Predictions of a model fitted to DFT (not first-principles results).

arsenic-tellurium-selenium-sulfur glass (19 at.% As, 17 at.% Te, 20 at.% Se and 44 at.% S); ML-r2SCAN+rVV10 (remark: a learned potential made the glass); Young's modulus E: 14.5 GPa
Te20.1Al11.1P3.5O65.4 glass; ML-r2SCAN+rVV10 (remark: a learned potential made the glass); formation energy relative to the pure elements: -1.84 eV atom⁻¹
HoSeBr (Pmmn, No. 59), H_i; an ML model of the study of a defect (r2SCAN+rVV10, against HSE06's band edges) (remark: further charges may be stable); formation energy of the defect with the Fermi level at mid-gap, under growth conditions that favour it: 1.84 eV
LuCa2SbO6 (P2_1/c, No. 14), (010) surface; ML-r²SCAN; surface energy σ: 1.48 J m-2
ScBiS3 (Pbcm, No. 57); ML-HSE06; estimated band gap E_g: 2.11 eV
tetragonal MoSi2(001)/rock-salt HoS(100); ML-r2SCAN+rVV10 (remark: this method failed a lab check); interfacial work of separation: 2.02 J m-2
MgAg2SiSe4 (I-4, No. 82), 300 K; ML-r2SCAN+rVV10; isotopically pure lattice thermal conductivity: 0.45 W m-1 K-1
lanthanum-zinc-selenium glass (41 at.% La, 6 at.% Zn and 53 at.% Se); ML-r2SCAN with HSE06's shift (remark: a learned potential made the glass; this method failed a lab check); estimated Tauc-plot optical bandgap: 2.61 eV
FeGdBa2O5 (P2_1/c, No. 14), 300 K; ML-r2SCAN+U; isotopically pure lattice thermal conductivity: 1.60 W m-1 K-1
interface of AlAsSb (Sb content 56.25%) with MgSSe (Se content 75%) on a (001) GaSb substrate; ML-HSE06 + SOC (remark: this method failed a lab check); conduction-band edge of the second layer above that of the first layer: -0.02 eV
ZnS(001) with a NiAl overlayer; ML-r²SCAN; specific interfacial energy: 1.15 J m-2
Rh(001) on top of AlN(11−20) (wurtzite type); ML-r2SCAN+rVV10 (remark: this method failed a lab check); interfacial work of separation: 2.72 J m-2
two-layer CuBr(SH) slab; ML-r2SCAN+rVV10 (remark: this method failed a lab check); work of adhesion: 0.276 J m-2
Os3Ni on amorphous HfO2; ML-r²SCAN (remark: a learned potential made the glass); unrelaxed W_ad: 2.16 J m-2
CeBaP2 (Fd-3m, No. 227), (211) surface; ML-BEEF-vdW, on RPBE's structures; H adsorption energy (BEEF-vdW): -0.31 eV
CaMg on top of amorphous HfSiO4; ML-r²SCAN (remark: a learned potential made the glass; this method failed a lab check); effective work function: 3.64 eV
Sr2MgRhO6 (I4/m); ML-r²SCAN; ion-clamped dielectric constant (r²SCAN): 8.7
TaK3S4 (Pnma, No. 62); ML-r²SCAN; ion-clamped dielectric constant (r²SCAN): 3.55
RuAsTe (P2_1/c, No. 14); ML-DD-r2SCANH with spin-orbit coupling; estimated band gap E_g: 1.09 eV
NiSi2(110)–1L-BiOCl interface; ML-r2SCAN+rVV10; work per unit area to rigidly separate the interface: 0.27 J m-2
Ge(111) with a Ni5Ga3 overlayer; ML-r²SCAN; specific interfacial energy: 0.69 J m-2
CoMn3Y4 (P4/mmm, No. 123); ML-r²SCAN; estimated band gap E_g: 0.00 eV
hexagonal MoN(10-11)/anti-ThCr2Si2-type Gd2BiO2(103); ML-r2SCAN+rVV10 (remark: this method failed a lab check); interfacial work of separation: 2.00 J m-2
BaCa2Cu5P5 (Amm2); ML-r²SCAN; estimated band gap E_g: 0.00 eV